Surrogate-model predictions for possibly hypothetical materials (not simulated directly)

Interstitial Br in Pb2(BiO3)Br [P321] (in the growth that favours it most) was studied in ML-r²SCAN with HSE06 band edges (remark: further charges may be stable), where its formation energy with Fermi level in mid gap equals 1.4 eV.